Machine-learning estimates for possibly hypothetical materials:

[ML-r²SCAN+rVV10] Ag2SiO3 (010) [P212121] covered by TaIr3 (110) [Pm-3m] (remark: this method failed a lab check): ideal work of separation (W_sep) = 2.87 J/m²
[ML-r²SCAN+rVV10] BeS (100) [F-43m] covered by Ti3Ge (100) [I-4] (remark: this method failed a lab check): ideal work of separation (W_sep) = 2.14 J/m²
[ML-r²SCAN+rVV10] P-3m1 SrZn2As2(10-11) on F-43m DyNiSb(110) (remark: this method failed a lab check): ideal work of separation (W_sep) = 1.15 J/m²
[ML-r²SCAN+rVV10] P63/mmc AlTi4N3(0001) on P212121 BaSiO3(001) (remark: this method failed a lab check): ideal work of separation (W_sep) = 1.11 J/m²
[ML-r²SCAN+rVV10] Cr3C (001) [Pnma] covered by CdS (100) [F-43m] (remark: this method failed a lab check): ideal work of separation (W_sep) = 3.36 J/m²
[ML-r²SCAN+rVV10] SnO2 (110) [P42/mnm] covered by CaZn2As2 (0001) [P-3m1] (remark: this method failed a lab check): ideal work of separation (W_sep) = 0.94 J/m²
[ML-r²SCAN+rVV10] Mg4Nb2O9 (0001) [P-3c1] covered by XeIF7 (112) [I4/m] (remark: this method failed a lab check): ideal work of separation (W_sep) = 0.52 J/m²
[ML-r²SCAN+rVV10] As2Te3 (001) [C2/m] covered by InS (100) [Pnnm] (remark: this method failed a lab check): ideal work of separation (W_sep) = 0.21 J/m²
[ML-r²SCAN+rVV10] InGaP2 (001) [P-4m2] [zincblende (100)] covered by Cu2SiS3 (010) [Cc] (remark: this method failed a lab check): ideal work of separation (W_sep) = 0.85 J/m²
[ML-r²SCAN+rVV10] MnAl (101) [P4/mmm] covered by BiPO4 (0001) [P3121] (remark: this method failed a lab check): ideal work of separation (W_sep) = 1.56 J/m²
[ML-r²SCAN+rVV10] Pnma ThS2(011) on Fm-3m K2Pt(111) (remark: this method failed a lab check): ideal work of separation (W_sep) = 0.64 J/m²
[ML-r²SCAN+rVV10] P42/mnm IrO2(101) on I-42d ZnSnAs2(110) (remark: this method failed a lab check): ideal work of separation (W_sep) = 1.45 J/m²
[ML-r²SCAN+rVV10] Pnnm Bi2O2S(021) on Immm Rb2PtS2(001) (remark: this method failed a lab check): ideal work of separation (W_sep) = 0.62 J/m²
[ML-r²SCAN+rVV10] NiS (02-21) [R3m] covered by Co2MnSi (110) [Fm-3m] (remark: this method failed a lab check): ideal work of separation (W_sep) = 2.55 J/m²
[ML-r²SCAN+rVV10] Sr2In2O5 (100) [Ima2] covered by HoAs (100) [Fm-3m] (remark: this method failed a lab check): ideal work of separation (W_sep) = 1.90 J/m²
[ML-r²SCAN+rVV10] SiO2 (001) [P41212] covered by Ba2NF (10-14) [R-3m] (remark: this method failed a lab check): ideal work of separation (W_sep) = 2.35 J/m²